{"compound": "NbScO₄", "space_group": "#15", "method": "ML-r²SCAN", "hole DOS mass mdh [m_0]": 3.1}
{"compound": "AgIn5Se8", "space_group": "Pmma", "method": "ML-r2SCAN+rVV10", "hole DOS mass mdh [m_0]": 3.0}
{"compound": "IrBaSbN₆", "space_group": "#149", "method": "ML-r²SCAN", "hole DOS mass mdh [m_0]": 4}
{"compound": "TiFe3Ta2(PO4)6", "space_group": "C2/m", "method": "ML-r2SCAN+U", "hole DOS mass mdh [m_0]": 16}